Estimates for ideal, clean interfaces

Formula, Theory, Remark, Ideal work of separation [J m-2]
cubic NdHg(100) on an orthorhombic IrSi(011) substrate, estimated r2SCAN+rVV10, -, 3.2
cubic VRh3(110) on a W(110) (Im-3m) substrate, estimated r2SCAN+rVV10, -, 5.2
cubic VRh3(110) on a cubic ZrW2(100) substrate, estimated r2SCAN+rVV10, -, 6.1
cubic TbMg(100) on an orthorhombic NiGe(001) substrate, estimated r2SCAN+rVV10, -, 3.1
hexagonal TiSe(10-10) on a cubic LaZn(110) substrate, estimated r2SCAN+rVV10, -, 1.5
Na(110)/scheelite-type PbWO4(101) stack, estimated r2SCAN+rVV10, this method failed a lab check: a work of adhesion's change between two substrates, 0.8
tetragonal V5Si3(100) on a hexagonal Hf(10-10) substrate, estimated r2SCAN+rVV10, -, 4.3
hexagonal NiSb(10-11) on a monoclinic ZrTe3(001) substrate, estimated r2SCAN+rVV10, -, 1.4